Approximate values from a learned model for possibly hypothetical materials (not simulated directly):

- Th7Zr14V2Te7S3 in C2/m: ML-r²SCAN DOS at the Fermi level 0.55 per eV per atom
- Hg2ReO4 in I-42m: ML-r²SCAN+rVV10 DOS at the Fermi level 0.15 per eV per atom
- Rh2Pt2In in C2/c: ML-r²SCAN DOS at the Fermi level 1.0 per eV per atom
- Nd3ScBi5 in P6_3/mcm: ML-r²SCAN+rVV10 DOS at the Fermi level 0.35 per eV per atom